amorphous SiO2/HfO2 interface modified by an oxide layer of 75 at.% La and 25 at.% Cs on a cation basis / ML-DFT-r2SCAN (remark: a learned potential made the glass; this method failed a lab check; the HfO2 is largely crystalline) / Vth change -0.960 V
amorphous SiO2/HfO2 interface modified by an oxide layer of 75 at.% In and 25 at.% Ra on a cation basis / ML-DFT-r2SCAN (remark: a learned potential made the glass; this method failed a lab check; the HfO2 is largely crystalline) / Vth change -0.572 V
amorphous SiO2/HfO2 with an oxide layer of 75% V and 25% Eu / ML-DFT-r2SCAN (remark: a learned potential made the glass; this method failed a lab check; the HfO2 is largely crystalline) / Vth change -0.255 V
amorphous SiO2/HfO2 interface modified by an oxide layer of 75 at.% Zr and 25 at.% Sr on a cation basis / ML-DFT-r2SCAN (remark: a learned potential made the glass; this method failed a lab check; the HfO2 is largely crystalline) / Vth change -0.417 V
amorphous SiO2/HfO2 interface modified by an oxide layer of 75 at.% Sc and 25 at.% Eu on a cation basis / ML-DFT-r2SCAN (remark: a learned potential made the glass; this method failed a lab check; the HfO2 is largely crystalline) / Vth change -0.186 V
amorphous SiO2/HfO2 with an oxide layer of 50% Ga and 50% U / ML-DFT-r2SCAN (remark: a learned potential made the glass; this method failed a lab check; the HfO2 is largely crystalline) / Vth change -0.028 V
amorphous SiO2/HfO2 interface modified by an oxide layer of 50 at.% Sc and 50 at.% P on a cation basis / ML-DFT-r2SCAN (remark: a learned potential made the glass; this method failed a lab check; the HfO2 is largely crystalline) / Vth change -0.272 V
amorphous SiO2/HfO2 interface modified by an oxide layer of 75 at.% Ga and 25 at.% Ca on a cation basis / ML-DFT-r2SCAN (remark: a learned potential made the glass; this method failed a lab check; the HfO2 is largely crystalline) / Vth change -0.215 V
(In,Tl)Ox-inserted amorphous SiO2/HfO2 at a cation dose of 3.6×10¹⁴ cm⁻² (50% In, 50% Tl) / ML-DFT-r2SCAN (remark: a learned potential made the glass; this method failed a lab check; the HfO2 is largely crystalline) / Vth change -0.779 V
a-SiO2/radium oxide/a-HfO2 heterostructure with an interlayer cation sheet density of 3.6×10¹⁴ cm⁻² / ML-DFT-r2SCAN (remark: a learned potential made the glass; this method failed a lab check; the HfO2 is largely crystalline) / Vth change -1.120 V
amorphous SiO2/HfO2 with an oxide layer of 75% Sn and 25% Zr / ML-DFT-r2SCAN (remark: a learned potential made the glass; this method failed a lab check; the HfO2 is largely crystalline) / Vth change -0.057 V
amorphous SiO2/HfO2 with an oxide layer of 75% Sr and 25% Mg / ML-DFT-r2SCAN (remark: a learned potential made the glass; this method failed a lab check; the HfO2 is largely crystalline) / Vth change -1.007 V
amorphous SiO2/HfO2 interface modified by an oxide layer of 50 at.% La and 50 at.% Tm on a cation basis / ML-DFT-r2SCAN (remark: a learned potential made the glass; this method failed a lab check; the HfO2 is largely crystalline) / Vth change -0.456 V
amorphous SiO2/HfO2 interface modified by an oxide layer of 50 at.% Th and 50 at.% Ti on a cation basis / ML-DFT-r2SCAN (remark: a learned potential made the glass; this method failed a lab check; the HfO2 is largely crystalline) / Vth change -0.218 V
amorphous SiO2/HfO2 with an oxide layer of 75% Nd and 25% Mo / ML-DFT-r2SCAN (remark: a learned potential made the glass; this method failed a lab check; the HfO2 is largely crystalline) / Vth change -0.445 V
amorphous SiO2/HfO2 interface modified by an oxide layer of 75 at.% Na and 25 at.% Sr on a cation basis / ML-DFT-r2SCAN (remark: a learned potential made the glass; this method failed a lab check; the HfO2 is largely crystalline) / Vth change -1.528 V